According to ML-r2SCAN with HSE06 band edges, a Rb vacancy (V_{Rb}) in Rb₂TiO₃ (rubidium metatitanate) in Cmcm, No. 63 (optimal growth conditions for forming the defect) (remark: further charges may be stable) has a formation energy for EF in the middle of the band gap of 0.0 eV. At the ML model of the study of a defect (r2SCAN+rVV10, against HSE06's band edges) level, Na incorporated on the Ag sublattice (Na_{Ag}) in Ag₂CdSnSeS₃ in Cm, No. 8 (remark: further charges may be stable) shows a defect formation enthalpy at mid-gap EF under the growth conditions most favourable to the defect of 0.3 eV. At the ML-r2SCAN+rVV10 with HSE06 band edges level, a native S interstitial (Sᵢ) in Rb₃SbS₃ in P2₁3, No. 198 (optimal growth conditions for forming the defect) (remark: further charges may be stable) shows a formation energy for EF in the middle of the band gap of 0.7 eV. At the ML-r2SCAN+rVV10 with HSE06 band edges level, Se on As's site in In3GaAs4 in P-43m (in the growth that favours it most) (remark: further charges may be stable) shows a formation energy for EF in the middle of the band gap of -0.1 eV. According to an ML model of the study of a defect (r2SCAN+rVV10, against HSE06's band edges), S incorporated on the Cl sublattice (S_{Cl}) in K₂SeCl₄ in I4/mmm, No. 139 (remark: further charges may be stable) has a defect formation enthalpy at mid-gap EF under the growth conditions most favourable to the defect of 1.2 eV. At the ML-r2SCAN with HSE06 band edges level, Mg incorporated on the Ga sublattice (Mg_{Ga}) in Ga₂O₃ (gallia) in C2/m, No. 12 (optimal growth conditions for forming the defect) (remark: further charges may be stable) shows a formation energy for EF in the middle of the band gap of 1.1 eV. According to ML-r2SCAN with HSE06 band edges, a Ni vacancy (V_{Ni}) in NiBi₂O₄ in Fd-3m, No. 227 (optimal growth conditions for forming the defect) (remark: further charges may be stable) has a formation energy for EF in the middle of the band gap of 0.6 eV. According to an ML model of the study of a defect (r2SCAN, against HSE06's band edges), Sc incorporated on the Ti sublattice (Sc_{Ti}) in CaTiO₃ (calcium titanium oxide) in Pnma, No. 62 (remark: further charges may be stable) has a defect formation enthalpy at mid-gap EF under the growth conditions most favourable to the defect of 0.3 eV. At the ML-r2SCAN with HSE06 band edges level, a Zn vacancy (V_{Zn}) in Zn₃BeSe₄ in I-42m, No. 121 (optimal growth conditions for forming the defect) (remark: further charges may be stable) shows a formation energy for EF in the middle of the band gap of 0.6 eV. At the ML model of the study of a defect (r2SCAN, against HSE06's band edges) level, the P interstitial (Pᵢ) in AgBi(IO₃)₄ in Cc, No. 9 (remark: further charges may be stable) shows a defect formation enthalpy at mid-gap EF under the growth conditions most favourable to the defect of 4.8 eV. According to ML-r2SCAN with HSE06 band edges, Ca on Ba's site in BaW2TeO9 in P21 (in the growth that favours it most) (remark: further charges may be stable) has a formation energy for EF in the middle of the band gap of 0.8 eV. According to ML-r2SCAN with HSE06 band edges, Mg incorporated on the Al sublattice (Mg_{Al}) in Al₂SiO₅ in Pnnm, No. 58 (optimal growth conditions for forming the defect) (remark: further charges may be stable) has a formation energy for EF in the middle of the band gap of -0.1 eV. At the ML-r2SCAN with HSE06 band edges level, a Ba vacancy (V_{Ba}) in Ba₂TiGe₃O₁₀ in P321, No. 150 (optimal growth conditions for forming the defect) (remark: further charges may be stable) shows a formation energy for EF in the middle of the band gap of 2.5 eV. According to an ML model of the study of a defect (r2SCAN+rVV10, against HSE06's band edges), the H interstitial (Hᵢ) in Ho₂MgTe₄ in Fd-3m, No. 227 (remark: further charges may be stable) has a defect formation enthalpy at mid-gap EF under the growth conditions most favourable to the defect of 1.7 eV. At the ML-r2SCAN with HSE06 band edges level, a W vacancy (V_{W}) in MgWN₂ in P6₃/mmc, No. 194 (optimal growth conditions for forming the defect) (remark: further charges may be stable) shows a formation energy for EF in the middle of the band gap of 4.5 eV. At the ML-r2SCAN+rVV10 with HSE06 band edges level, the H interstitial (Hᵢ) in KTl₂BS₃ in P2₁/m, No. 11 (optimal growth conditions for forming the defect) (remark: further charges may be stable) shows a formation energy for EF in the middle of the band gap of 1.3 eV. At the ML-r2SCAN with HSE06 band edges level, C on Ga's site in MgGa2C2 in P-3m1 (in the growth that favours it most) (remark: further charges may be stable) shows a formation energy for EF in the middle of the band gap of 3.0 eV. At the ML-r2SCAN with HSE06 band edges level, a F vacancy (V_{F}) in RbAu₂F₇ in C2/c, No. 15 (optimal growth conditions for forming the defect) (remark: further charges may be stable) shows a formation energy for EF in the middle of the band gap of 1.0 eV. According to ML-r2SCAN with HSE06 band edges, interstitial Al in KNa2BO3 in Pmmn (in the growth that favours it most) (remark: further charges may be stable) has a formation energy for EF in the middle of the band gap of 3.6 eV. At the ML model of the study of a defect (r2SCAN, against HSE06's band edges) level, interstitial K in Fr3ReN3 in P21/c (remark: further charges may be stable) shows a defect formation enthalpy at mid-gap EF under the growth conditions most favourable to the defect of 1.1 eV. At the ML-r2SCAN with HSE06 band edges level, a Cs antisite on the Pb site (Cs_{Pb}) in CsPbPO₄ in Pnma, No. 62 (optimal growth conditions for forming the defect) (remark: further charges may be stable) shows a formation energy for EF in the middle of the band gap of -0.1 eV. According to an ML model of the study of a defect (r2SCAN+rVV10, against HSE06's band edges, with one trapped carrier's self-interaction removed), Pm incorporated on the Na sublattice (Pm_{Na}) in Na₃Li₃Zn₈In₂F₂₄ in R3m, No. 160 (remark: further charges may be stable) has a defect formation enthalpy at mid-gap EF under the growth conditions most favourable to the defect of 1.9 eV. At the ML-r2SCAN with HSE06 band edges level, Ba on Ge's site in BaGeO3 in Pm-3m (in the growth that favours it most) (remark: further charges may be stable) shows a formation energy for EF in the middle of the band gap of 6.2 eV. At the ML-r2SCAN with HSE06 band edges level, a S vacancy (V_{S}) in SrAg₂SnS₄ in I222, No. 23 (optimal growth conditions for forming the defect) (remark: further charges may be stable) shows a formation energy for EF in the middle of the band gap of 1.1 eV.